# Neural-network predictions for possibly hypothetical materials

Q: What does ML-hybrid DFT (HSE06) give for a Te vacancy (V_Te) in hexagonal Ca8Cr4Te3Cl6F24 in P6_3/mmc, no. 194 (remark: further charges may be stable)?
A: The (0/+1) donor level above the valence band is 1.06 eV.

Task: estimate the ML-hybrid DFT (HSE06) result for Sn on In's site in RuIn3 in P42/mnm (remark: further charges may be stable).
Answer: (0/+1) donor level above the valence band 0.53 eV

Task: estimate the ML-r2SCAN with HSE06 band edges result for As at the S position (As_S) in monoclinic SiS2 in P2_1/c, no. 14 (remark: further charges may be stable).
Answer: (0/+1) donor level above the valence band 1.03 eV

Q: What does ML-r2SCAN with HSE06 band edges give for N on Ge's site in Dy3CuGeSe7 in P63 (remark: further charges may be stable; 4f levels left out)?
A: The (0/+1) donor level above the valence band is 0.87 eV.

Q: What does ML-r2SCAN with HSE06 band edges give for N at the O position (N_O) in monoclinic NaErO2 in C2/c, no. 15 (remark: further charges may be stable; 4f levels left out)?
A: The (0/+1) donor level above the valence band is 1.33 eV.

Q: What does ML-DD-RSH-CAM give for In at the Cd position (In_Cd) in hexagonal CdTe in P6_3mc, no. 186 (remark: further charges may be stable)?
A: The (0/+1) donor level above the valence band is 1.97 eV.

Task: estimate the ML-hybrid DFT (HSE06) result for Sr at the Ag position (Sr_Ag) in tetragonal Ag2MgGeO4 in I-4, no. 82 (remark: further charges may be stable).
Answer: (0/+1) donor level above the valence band 1.93 eV

Task: estimate the ML-r2SCAN with HSE06 band edges result for the Zn self-interstitial (Zn_i) in cubic ZnO in Fm-3m, no. 225 (remark: further charges may be stable).
Answer: (0/+1) donor level above the valence band 2.61 eV

Q: What does ML-DD-RSH-CAM give for Pb on Bi's site in PbBiHfO4Cl in P21/c (remark: further charges may be stable)?
A: The (0/+1) donor level above the valence band is 0.80 eV.

Q: What does ML-hybrid DFT (HSE06) give for antisite Se on the Cd sublattice (Se_Cd) in orthorhombic CdBeSe2 in Pmn2_1, no. 31 (remark: further charges may be stable)?
A: The (0/+1) donor level above the valence band is 0.40 eV.

Q: What does ML-DD-RSH-CAM give for the Mg self-interstitial (Mg_i) in trigonal BaMg5P4 in P-3m1, no. 164 (remark: further charges may be stable)?
A: The (0/+1) donor level above the valence band is 1.76 eV.

Task: estimate the ML-r2SCAN with HSE06 band edges result for a F vacancy (V_F) in tetragonal BaMnSF in P4/nmm, no. 129 (remark: further charges may be stable).
Answer: (0/+1) donor level above the valence band 1.92 eV

Q: What does ML-DD-RSH-CAM give for a Ba vacancy (V_Ba) in hexagonal Ba2Na2H6PdPt in P6_3/mmc, no. 194 (remark: further charges may be stable)?
A: The (0/+1) donor level above the valence band is 0.60 eV.

Q: What does ML-r2SCAN with HSE06 band edges give for Ru at the Ga position (Ru_Ga) in tetragonal AgCd2GaS4 in I-42m, no. 121 (remark: further charges may be stable)?
A: The (0/+1) donor level above the valence band is 1.10 eV.

Task: estimate the ML-hybrid DFT (HSE06) result for the Li self-interstitial (Li_i) in tetragonal Li6MgTe4 in P4_2/nmc, no. 137 (remark: further charges may be stable).
Answer: (0/+1) donor level above the valence band 3.12 eV

Q: What does ML-r2SCAN with HSE06 band edges give for Pd at the Mg position (Pd_Mg) in tetragonal Mg3ZnO4 in P4/mmm, no. 123 (remark: further charges may be stable)?
A: The (0/+1) donor level above the valence band is 1.87 eV.